Surrogate-model predictions for materials that may not exist (not simulated directly).

According to ML-r²SCAN, PdTaBO$_6$(010) surface (No. 62) has an ionisation energy of 7.59 eV.
According to ML-r2SCAN and r2SCAN+rVV10, TlCu$_2$Br$_3$ (No. 165) has an ε(0) of 11.3.
At the ML-r2SCAN+rVV10 level, amorphous 52.7Al$_2$O$_3$·47.3MgO (remark: a learned potential made the glass) shows a formation energy of -3.15 eV per atom.
At the ML-r²SCAN level, a neutral C vacancy in Zn5CN2 (C2/c) (C-rich) shows a ΔE$_f$ of 0.73 eV.
At the ML-r2SCAN+rVV10 level, the corundum-type Ga$_2$O$_3$(0001)–NiAl(110) interface (remark: this method failed a lab check) shows a W$_{sep}$ of 1.47 J/m².
At the ML-r²SCAN level, crystalline OsRu on top of SiO$_2$ (remark: a learned potential made the glass) shows an unrelaxed work of separation of 0.70 J/m².
According to ML-r2SCAN+rVV10 with HSE06 band edges, 1L-SnSe$_2$/Ga(010) (remark: this method failed a lab check) has an electron injection barrier of 0.37 eV.
At the ML-r²SCAN level, FrCsSmF5 (Pnma) (remark: without LO-TO splitting) shows a highest-frequency Γ mode without LO–TO splitting of 436 cm-1.
According to ML-r2SCAN+rVV10 with HSE06 band edges, P-43m Cu3TaTe4(110) on Cmc21 Y3GaO6(110) has a valence band offset (Cu$_3$TaTe$_4$ relative to Y$_3$GaO$_6$) of 2.48 eV.
At the ML-r²SCAN level, Sr$_2$RhPt$_3$Si$_4$ (No. 115) shows a rigidity modulus of 56 GPa.
According to ML-r2SCAN on a learned potential's paths, V$_{S}$ migration in AgBiS$_2$ (No. 156) (ion charge: -2, path: the easiest) has a barrier height for migration of 0.58 eV.
At the ML-r2SCAN+rVV10 level, a TaBO$_4$(110)/Cu$_2$GeSe$_3$(010) junction (remark: this method failed a lab check) shows a W$_{sep}$ of 0.63 J/m².
According to ML-r²SCAN, Ac$_4$Be$_3$O$_9$ (No. 64) (remark: without LO-TO splitting) has a highest-frequency Γ mode without LO–TO splitting of 897 cm-1.
According to ML-r2SCAN with HSE06 band edges, YCu$_5$ deposited on SiGe(001) (remark: this method failed a lab check) has an electron injection barrier of 0.38 eV.
At the ML-r²SCAN level, BeTa on amorphous HfSiO4 (remark: a learned potential made the glass) shows an unrelaxed work of separation of 2.22 J/m².
According to ML-r2SCAN with HSE06 band edges, the point defect Er$_{Zn}$ in ZnSiP$_2$ (No. 122) (remark: further charges may be stable; 4f levels left out) has a trap level E$_t$ − E$_v$ (+/0) of 1.87 eV.
According to ML-r2SCAN+rVV10, amorphous Te75Ti25 oxide (remark: a learned potential made the glass) has a mass per unit volume of 5.19 g/cm^3.
According to ML-r2SCAN+U, Na2LiV3P6O21 (P212121) has a hole effective mass m$_h$* of 15.7 m_0.
At the ML-r²SCAN level, amorphous SiO2/HfO2 with an oxide layer of 75% Lu and 25% Sn (remark: a learned potential made the glass; this method failed a lab check; the HfO2 is largely crystalline) shows a threshold voltage shift ΔV$_{th}$ of -0.201 V.
At the ML-r²SCAN level, amorphous 81.7HfO$_2$·13.6In$_2$O$_3$·4.7B$_2$O$_3$ (remark: a learned potential made the glass) shows an ε(0) of 17.4.
At the ML-r2SCAN and r2SCAN+rVV10 level, MgInGaTe$_4$ (No. 82) shows a high-frequency dielectric constant of 7.66.
At the ML-r2SCAN+rVV10 level, CuBe$_4$N$_3$(0001) surface (No. 166) shows a surface energy σ of 1.54 J/m².
At the ML-r2SCAN with hybrid band edges level, the interface between Ta$_{0.7}$Mg$_{0.3}$O$_{2.05}$ and Si (remark: a learned potential made the glass; this method failed a lab check) shows a conduction-edge offset (barrier for electrons) of 0.93 eV.
According to ML-r2SCAN and r2SCAN+rVV10, As2Te2S (P-1) has a high-frequency dielectric constant of 11.3.
According to ML-r²SCAN, SrNiGa4O8 (Imm2) has an electron effective mass m* of 0.35 m_0.
At the ML-r²SCAN level, MnTlBi$_4$O$_2$ (No. 79) shows an estimated energy gap of 0.00 eV.
At the ML-r2SCANh level, Ce$_3$InS$_6$ (No. 18) shows a high-frequency dielectric constant of 6.66.
At the ML model of a dielectric-dependent hybrid+SOC level, YLu$_{0.75}$Ga$_{0.25}$O$_3$/LaLu$_{0.25}$Al$_{0.75}$O$_3$, pseudomorphic on SrTiO$_3$(001) (remark: this method failed a lab check) shows a conduction band offset (LaAl$_{0.75}$Lu$_{0.25}$O$_3$ relative to YGa$_{0.25}$Lu$_{0.75}$O$_3$) of -0.13 eV.
At the ML model of the study of adsorption in HSE06 (starting from r2SCAN's structures) level, the (001) surface of Zr11N12 (P-1) shows a CO adsorption energy (HSE06) of -0.85 eV.
According to ML-r²SCAN, CaGaAlS$_4$ (No. 63) has an ε(0) of 8.7.
According to ML-r2SCAN with HSE06 band edges, the point defect Al$_{Si}$ in Na$_2$ZrSi$_3$O$_9$ (No. 176) (remark: further charges may be stable) has a trap level E$_t$ − E$_v$ (+/0) of 0.73 eV.
At the ML-HSE06 level, Rb$_2$Ho$_2$NpS$_6$ (No. 12) (remark: 4f levels left out) shows an estimated energy gap of 2.97 eV.